{"formula": "NaLiBi2Se4", "sg": "P2/m", "xc": "ML-HSE", "high-frequency polarizability α∞ [Å³ per formula unit]": 34.9}
{"formula": "ZnSc2Se2S2", "sg": "P1", "xc": "ML-HSE", "high-frequency polarizability α∞ [Å³ per formula unit]": 24.6}
{"formula": "Ag2CuHfF8", "sg": "P-1", "xc": "ML-HSE", "high-frequency polarizability α∞ [Å³ per formula unit]": 13.7}
{"formula": "CsAgSiAs2", "sg": "Cmme", "xc": "ML-r2SCAN and r2SCAN+rVV10", "high-frequency polarizability α∞ [Å³ per formula unit]": 24.0}
{"formula": "OsO(PO4)", "sg": "C2/c", "xc": "ML-HSE", "high-frequency polarizability α∞ [Å³ per formula unit]": 14.0}
{"formula": "Sr4SnPoSe8", "sg": "P-1", "xc": "ML-r2SCAN and r2SCAN+rVV10", "high-frequency polarizability α∞ [Å³ per formula unit]": 69}
{"formula": "MgSiO3", "sg": "Ibam", "xc": "ML-HSE", "high-frequency polarizability α∞ [Å³ per formula unit]": 4.56}
{"formula": "Ag(NH3)I", "sg": "P213", "xc": "ML-r2SCAN and r2SCAN+rVV10", "high-frequency polarizability α∞ [Å³ per formula unit]": 10.9}